# Surrogate-model predictions (not simulated directly)

ML-r2SCAN+rVV10 gives the La2SiO5(−101)/NiAl(110) interface (remark: this method failed a lab check) a work of separation of 1.0 J/m².